A fitted model's guesses for known or invented materials (not simulated directly)

With ML-r2SCAN, we obtain for NbPt6Cu5 (space group P-3m1) a room-temperature resistivity of 11.4 μΩ·cm.
Calculations on the neodymium manganese tin carbide Nd3Mn4Sn2C2 (space group Immm) with ML-PBEsol yield a room-temperature resistivity of 147 μΩ·cm.
Calculations on Os11Si6Zr (space group P4bm) with ML-PBEsol yield a room-temperature resistivity of 74 μΩ·cm.
With ML-r2SCAN, we obtain for ScZrCu6 intermetallic (space group I4/mmm) a room-temperature resistivity of 19.1 μΩ·cm.
With ML-PBEsol + SOC, we obtain for PdZn intermetallic (space group Pm-3m) a room-temperature resistivity of 4.60 μΩ·cm.
Calculations on the erbium antimonide Er5Sb2 (space group P-1) with ML-r2SCAN yield a room-temperature resistivity of 136 μΩ·cm.
Calculations on LaCo (space group Cmcm) with ML-r2SCAN yield a room-temperature resistivity of 65 μΩ·cm.
With ML-PBEsol, we obtain for CO2Sc3 (space group Immm) a room-temperature resistivity of 11.3 μΩ·cm.
Calculations on the zirconium carbide Zr6C5 (space group C2/m) with ML-r2SCAN yield a room-temperature resistivity of 20.7 μΩ·cm.
Calculations on the aluminum chromium oxide Al4Cr2O3 (space group Pnnm) with ML-PBEsol yield a room-temperature resistivity of 46.3 μΩ·cm.
Calculations on ZrIr3 intermetallic (space group Pm-3m) with ML-PBEsol yield a room-temperature resistivity of 9.9 μΩ·cm.
Calculations on Nb6W intermetallic (space group R-3) with ML-PBEsol + SOC yield a room-temperature resistivity of 17.3 μΩ·cm.
Calculations on V11Pt (space group Immm) with ML-r2SCAN yield a room-temperature resistivity of 24.0 μΩ·cm.
Calculations on NOTi2 (space group P4/mmm) with ML-PBEsol yield a room-temperature resistivity of 23.6 μΩ·cm.
Calculations on Co6InRu4Sc3Sn9 (space group Pmmm) with ML-r2SCAN yield a room-temperature resistivity of 47 μΩ·cm.
Calculations on SeSn4Te5 (space group P4/nbm) with ML-r2SCAN yield a room-temperature resistivity of 77 μΩ·cm.
With ML-r2SCAN, we obtain for TaNb5Pb2 intermetallic (space group P-4m2) a room-temperature resistivity of 131 μΩ·cm.
With ML-r2SCAN, we obtain for Y5Sn4 intermetallic (space group Pnma) a room-temperature resistivity of 132 μΩ·cm.
Calculations on the protactinium gallium carbide Pa4GaC2 (space group Cmcm) with ML-r2SCAN yield a room-temperature resistivity of 105 μΩ·cm.
Calculations on Mg8InGa5 intermetallic (space group I-4) with ML-r2SCAN yield a room-temperature resistivity of 29.1 μΩ·cm.
With ML-PBEsol + SOC, we obtain for the terbium platinum germanide Tb2PtGe3 (space group P6/mmm) a room-temperature resistivity of 43.7 μΩ·cm.
With ML-PBEsol + SOC, we obtain for LaHfPt2 intermetallic (space group P4/mmm) a room-temperature resistivity of 23.1 μΩ·cm.
With ML-PBEsol, we obtain for Nb6AlSn intermetallic (space group Amm2) a room-temperature resistivity of 57 μΩ·cm.
Calculations on titanium disulfide (space group I4_1/amd) with ML-r2SCAN yield a room-temperature resistivity of 83 μΩ·cm.
Calculations on La3PS2 (space group Immm) with ML-r2SCAN yield a room-temperature resistivity of 17.8 μΩ·cm.
Calculations on CaZn2Y2Ge2 (space group P-3m1) with ML-PBEsol yield a room-temperature resistivity of 55 μΩ·cm.
With ML-PBEsol, we obtain for BaNiGa2 intermetallic (space group Cmcm) a room-temperature resistivity of 33.3 μΩ·cm.
With ML-r2SCAN, we obtain for ZrGaNi8Pt2 intermetallic (space group Ibam) a room-temperature resistivity of 22.6 μΩ·cm.
With ML-r2SCAN, we obtain for BiPtTe (space group P213) a room-temperature resistivity of 34.2 μΩ·cm.
Calculations on the zirconium aluminum carbide Zr2Al4C5 (space group R-3m) with ML-r2SCAN yield a room-temperature resistivity of 56 μΩ·cm.
Calculations on Sc2CuAl3 intermetallic (space group R-3m) with ML-r2SCAN yield a room-temperature resistivity of 16.8 μΩ·cm.
Calculations on YIr3Sn intermetallic (space group I4mm) with ML-r2SCAN yield a room-temperature resistivity of 59 μΩ·cm.